* In0.5625Al0.4375As0.6875P0.3125/In0.6875Al0.3125As on InP(110): ML-HSE06+SOC (remark: this method failed a lab check) hole barrier from the first layer into the second -0.25 eV
* TlGa5Te8 [I-4m2]: ML-r2SCAN+rVV10 mean lattice thermal conductivity with one isotope of each element at 300 K by the Boltzmann equation in r2SCAN 0.62 W/(m K)